Estimates, from a fitted model

# ML-estimated high-frequency dielectric constant; ML-estimated energy of formation [eV/atom]
Mg<sub>4</sub>P<sub>2</sub>O<sub>9</sub> (No. 165): 2.5 -3.1
Ba<sub>2</sub>Dy<sub>12</sub>Mg<sub>2</sub>O<sub>22</sub>: 3.9 -3.7
Ba<sub>2</sub>MnSbP: 10 -1.0
La<sub>3</sub>CrO<sub>6</sub>: 4.3 -3.5
NaZn<sub>3</sub>Br<sub>7</sub>: 3.1 -1.3
Sr3In4O9: 3.9 -2.4
RbSc(MoO<sub>4</sub>)<sub>2</sub>: 3.2 -2.5
TeO: 7.5 -0.8
Sc11Sb3O24 (P1): 4.1 -3.3
YFe<sub>0.57</sub>Cr<sub>0.43</sub>O<sub>3</sub>: 4.9 -3.0
Rb<sub>6</sub>Tb<sub>4</sub>Te<sub>3</sub>S<sub>6</sub>: 4.7 -1.8
SiBr: 5.1 -0.57
CaV2Cu2O8: 4.1 -2.1
Ca<sub>0.04</sub>Ni<sub>0.96</sub>F<sub>2</sub>: 2.3 -2.3
KCaF<sub>3</sub> fluoroperovskite (No. 221): 1.9 -3.7
HfCo<sub>2</sub>Cl<sub>10</sub>: 3.5 -1.4
Y<sub>3</sub>BiO<sub>6</sub>: 4.3 -3.2
Cr<sub>2</sub>SeO<sub>4</sub>: 4.5 -1.8
KSiVO<sub>5</sub>: 3.4 -2.7
Cu<sub>2</sub>Mo<sub>3</sub>O<sub>8</sub>: 11 -1.7
Sr<sub>3</sub>CrMo<sub>2</sub>Se<sub>2</sub>O<sub>16</sub>: 3.4 -2.2
TiInO<sub>3</sub>: 5.0 -2.6
La<sub>0.6</sub>Gd<sub>0.4</sub>N<sub>0.94</sub>: 11 -1.6
K<sub>2</sub>HfO<sub>3</sub>: 3.0 -2.8